Surrogate-model predictions

* beta-silicon nitride in P6₃/m, hexagonal, C_N–Liᵢ pair: ML-estimated DFT-HSE06 (remark: shallow levels aren't counted) ε(0/2-) − E_v 5.36 eV
* o-hafnium oxide in Pca2₁, orthorhombic, Si_O–W_Hf pair: surrogate DFT-HSE06 (remark: shallow levels aren't counted) ε(2+/0) − E_v 2.81 eV
* AlN (aluminum nitride), As_N–Ca_Al pair: surrogate DFT-HSE06 (remark: shallow levels aren't counted) acceptor ionization energy (0/1-) 2.34 eV
* monoclinic ZrO2 in P21/c, Ni on Zr's site next to Ta on Zr's site: ML-predicted DFT-HSE06 (remark: shallow levels aren't counted) ε(1+/0) − E_v 1.38 eV